Machine-learning estimates, not calculations

crystal  functional  work of separation [J/m²]
ScGe(010) (Cmcm)/YB2(11-20) (P6/mmm)  surrogate r²SCAN+rVV10  2.3
Pbca HfO2(011) on Pna21 CdP2(100)  surrogate r²SCAN+rVV10  1.12
Pm-3m BaSnO3(110) on Fd-3m ZnAl2O4(110)  surrogate r²SCAN+rVV10  3.07
GaN(110) (F-43m)/BN(110) (F-43m)  surrogate r²SCAN+rVV10  0.96